VB on InAlAs2(110) / ML-r²SCAN with HSE06 band edges (remark: this method failed a lab check) / n-type SBH 0.42 eV
interface between PdSn4 and Si(111), with interfacial Zr / ML-r²SCAN with HSE06 band edges (remark: this method failed a lab check) / n-type SBH 0.46 eV
MgRh on AlAs(001) / ML-r²SCAN with HSE06 band edges (remark: this method failed a lab check) / n-type SBH 0.91 eV
La3Se4 on SiGe(001) / ML-r²SCAN with HSE06 band edges (remark: this method failed a lab check) / n-type SBH 0.38 eV